{"formula": "rhombohedral double perovskite Ba2BiSbO6 (10-14)/tetragonal Ba2HfS4 (001) heterostructure", "xc": "ML-r²SCAN+rVV10 with HSE06 band edges", "valence band step from Ba2HfS4 to Ba2BiSbO6 [eV]": 0.00}
{"formula": "CeSi5", "sg": "Immm", "case": "(152) surface", "xc": "ML-DFT (LDA)", "workfunction [eV]": 4.24}
{"formula": "TaMn3Sn2", "sg": "P1", "xc": "ML-DFT-r2SCAN", "bulk modulus B_0 [GPa]": 83}
{"formula": "TaNi2(001) slab", "sg": "Immm", "xc": "ML-DFT-r2SCAN", "E_ads(F) from r2SCAN [eV]": -1.49}
{"formula": "Pb3Zr2O7", "sg": "I4/mmm", "xc": "ML-DFT-HSE06", "estimated energy gap [eV]": 2.98}
{"formula": "ScInTeO6", "sg": "I213", "case": "migration of the oxygen vacancy, ion charge: -2, path: the easiest", "xc": "ML-r²SCAN on a learned potential's paths", "migration barrier [eV]": 0.99}
{"formula": "GaGeO4(CO2)", "sg": "Pmmn", "xc": "ML-r²SCAN+rVV10", "bulk modulus B_0 [GPa]": 69}
{"formula": "TlBO3", "sg": "P21/c", "xc": "ML-r²SCAN, quasi-harmonic to first order", "direction-averaged linear expansion coefficient α_L(300 K) computed with the r2SCAN functional [×10⁻⁶ K⁻¹]": 8.2}